Calculated results with some random noise added

- HfO2 (space group Pca21), In on Hf's site: approximate DFT-HSE06 (remark: the host may rearrange around In_Hf(+1)) ε(+/0) − E_v 0.35 eV